A fitted model's guesses for real and hypothetical materials (not simulated directly)

We ran ML-r2SCAN+rVV10 on Ir3Sn6Al2Ti11Ta2 (space group P1) and found that its interband imaginary permittivity ε″ at 1.5 eV is 29.2.
When ZrNiSbP (space group P63mc) is calculated with ML-r2SCAN, the resistivity–mean free path product along the worst axis is 27.3 ×10⁻¹⁶ Ω m².
When Ir6MgTh3Sr2 (space group Fm-3m) is calculated with ML-r2SCAN, the crystal binding energy relative to isolated atoms is 6.06 eV atom⁻¹.
We ran ML-r2SCAN on Rh3Fe3Ti2 (space group Pm-3m) and found that its interband imaginary permittivity ε″ at 0.75 eV is 43.6.
When a Ge self-interstitial (Ge(i)) in GeS (space group Pnma) (at the chemical potential limit most favorable to the defect) is calculated with ML-r2SCAN+rVV10 with HSE06 band edges (remark: further charges may be stable), the defect formation energy at the valence band maximum (q = -1) is 3.96 eV.
We ran ML-r2SCAN shifted to the HSE06 gap on GaTi3K2S3N7 (space group P-1) and found that its long-wavelength birefringence is 0.56.
We ran ML-r2SCAN+rVV10 on ordered RbGaTe0.5S1.5 (space group Cm) and found that its estimated SOC-corrected band gap is 2.61 eV.
We ran ML-r2SCAN+U on RaPrFe2O5 (space group Pmma) (remark: 4f levels left out) and found that its estimated volume deformation potential of the minimum direct band gap is 2.80 eV.
We ran ML-r2SCAN on Ag3PtSc4 (space group P4/mmm) and found that its unscreened intraband plasma energy is 5.22 eV.
When InRu6Zr5 (space group Immm) is calculated with ML-r2SCAN, the reflectance at 650 nm is 52.2 %.
We ran ML-r2SCAN on Ti3B2CN (space group P1) and found that its crystal binding energy relative to isolated atoms is 6.76 eV atom⁻¹.
When Cu2O(111) deposited on As2Te3(001) is calculated with ML-r2SCAN+rVV10, the dipole-induced potential shift at the interface is 0.43 eV.